Neural-network predictions for real and hypothetical materials.

According to ML-r²SCAN, the ZnO(10-10)/ScRh3 interface has a specific interfacial energy of -0.9 J/m^2.
According to ML-r²SCAN, a-SiO2/(Yb,Pr)O_x/a-HfO2 (Yb:Pr = 75:25 in the interlayer) (remark: a learned potential made the glass; this method failed a lab check; the HfO2 is largely crystalline) has a change in threshold voltage of -0.36 V.
According to ML-r²SCAN, orthorhombic Sr7Al4Si9 in Fmm2 has a plasma frequency of 2.0 eV.
At the ML-r²SCAN level, trigonal Cu9Sn16Pd3 in P-3m1 shows a B_0 of 84 GPa.